Values estimated by a neural network (not simulated directly)

| crystal | space group | theory | remark | result |
|---|---|---|---|---|
| AuAl2 on ZnO(0001) | - | ML-r2SCAN with HSE06 band edges | this method failed a lab check | electron Schottky barrier -0.85 eV |
| Cu4 K5 Mg3 O8 | I4_1/acd, No. 142 | ML-r2SCAN+U | - | estimated energy gap 1.24 eV |
| N-terminated diamond(111) covered by iron | - | ML-r2SCAN | - | specific interface energy γi 5.07 J/m² |
| tin(100) bonded to dititanium nitride (110) (anti-rutile structure) | - | ML-r2SCAN+rVV10 | this method failed a lab check | ideal work of separation 2.71 J/m² |